ML-r2SCAN gives AuAlSe₂ (P4₂/m) (at T = 300 K) an isotopically pure lattice thermal conductivity of 2.29 W/(m K). ML-r2SCAN gives FrAlSe₂ (C2/c) a mean lattice thermal conductivity with one isotope of each element at 300 K by the Boltzmann equation in r2SCAN of 0.90 W/(m K). ML-r2SCAN gives RaGeO₃ (P2₁2₁2₁) a mean lattice thermal conductivity with one isotope of each element at 300 K by the Boltzmann equation in r2SCAN of 1.30 W/(m K). ML-r²SCAN+rVV10 predicts that Cs4Cd5Cu5Bi3S14 (P21) has a mean lattice thermal conductivity with one isotope of each element at 300 K by the Boltzmann equation in r2SCAN of 0.47 W/(m K). ML-r2SCAN predicts that H₃₃C₂₃NO₉ (Pnma) (at T = 300 K) has an isotopically pure lattice thermal conductivity of 1.32 W/(m K). ML-r²SCAN+rVV10 predicts that Cu8Ag10B5Sb5S12 (P3) has a mean lattice thermal conductivity with one isotope of each element at 300 K by the Boltzmann equation in r2SCAN of 0.50 W/(m K). ML-r²SCAN+U predicts that Ac2NiMnO6 (Fm-3m) (at 300 K) has an isotopically pure lattice thermal conductivity of 4.8 W/(m K). ML-r²SCAN+U predicts that Ge₂VO₄ (Fdd2) (at T = 300 K) has an isotopically pure lattice thermal conductivity of 3.3 W/(m K). ML-r²SCAN+U predicts that orthorhombic YCoO₃ (at T = 300 K) has an isotopically pure lattice thermal conductivity of 11.6 W/(m K). ML-r2SCAN predicts that Sr4Ta6O19 (I23) has a mean lattice thermal conductivity with one isotope of each element at 300 K by the Boltzmann equation in r2SCAN of 1.96 W/(m K). ML-r2SCAN gives Rb₂VOF₅ (I4mm) a mean lattice thermal conductivity with one isotope of each element at 300 K by the Boltzmann equation in r2SCAN of 0.74 W/(m K). ML-r2SCAN gives CaH₂Te₂O₈ (P2₁/c) (at T = 300 K) an isotopically pure lattice thermal conductivity of 2.58 W/(m K). ML-r²SCAN+rVV10 gives KBaAs (P-6m2) (at T = 300 K) an isotopically pure lattice thermal conductivity of 1.39 W/(m K). ML-r2SCAN predicts that BaAs2O6 (P-3) (temperature: 300) has a mean lattice thermal conductivity with one isotope of each element at 300 K by the Boltzmann equation in r2SCAN of 8.7 W/(m K). ML-r²SCAN+U predicts that Mg3Sc6Co2Sn3O20 (P21/m) (at 300 K) has an isotopically pure lattice thermal conductivity of 7.7 W/(m K). ML-r2SCAN predicts that BaS₂ (I4/mcm) has a mean lattice thermal conductivity with one isotope of each element at 300 K by the Boltzmann equation in r2SCAN of 3.11 W/(m K). ML-r2SCAN predicts that LiAuO₂ (Pmmm) (at T = 300 K) has an isotopically pure lattice thermal conductivity of 10.6 W/(m K). ML-r²SCAN+rVV10 predicts that Ge₅S₆ (C2/m) has a mean lattice thermal conductivity with one isotope of each element at 300 K by the Boltzmann equation in r2SCAN of 1.83 W/(m K). ML-r2SCAN gives Cu2CdGeTe3S (Cm) a mean lattice thermal conductivity with one isotope of each element at 300 K by the Boltzmann equation in r2SCAN of 3.9 W/(m K). ML-r2SCAN gives Hg₂SiSe₄ (I-42m) a mean lattice thermal conductivity with one isotope of each element at 300 K by the Boltzmann equation in r2SCAN of 0.65 W/(m K). ML-r²SCAN+rVV10 gives CsFe₂Se₃ (Cmcm) (at T = 300 K) an isotopically pure lattice thermal conductivity of 1.34 W/(m K). ML-r²SCAN+rVV10 predicts that La₂H₂TeSe (P-3m1) has a mean lattice thermal conductivity with one isotope of each element at 300 K by the Boltzmann equation in r2SCAN of 8.6 W/(m K). ML-r²SCAN+rVV10 predicts that TaBr4 (C2/m) (at 300 K) has an isotopically pure lattice thermal conductivity of 2.04 W/(m K). ML-r2SCAN gives Ca₄YbYCr₂O₁₂ (P2₁/c) (at T = 300 K) an isotopically pure lattice thermal conductivity of 2.53 W/(m K).